| Crystal | Symmetry | Theory | Result |
|---|---|---|---|
| potassium orthonitrate | Pnma, #62 | ML-r2SCAN | hole mass 17 m_e |
| gamma-lithium orthothiophosphate | - | ML-HSE06 with spin-orbit coupling where it matters, averaged at 300 K, over all directions | mean hole mass in HSE06 1.5 mₑ |
| Ba3Na4Li2Th3S12 | P-1, #2 | ML-r2SCAN+rVV10 | hole mass 2.8 m_e |
| MgTaIrZn | F-43m, #216 | ML-r2SCAN | hole mass 0.6 m_e |
| Li6Mg2SnSe6 | C2/c | ML-r2SCAN | hole mass 1.1 m_e |
| RbMgScS3 | Cmcm, #63 | ML-r2SCAN+rVV10 | hole mass 1.0 m_e |
| KNaThF6 | P-3 | ML-r2SCAN | hole mass 13 m_e |
| Ge2IrSi21O48 | C2, #5 | ML-r2SCAN | hole mass 21 m_e |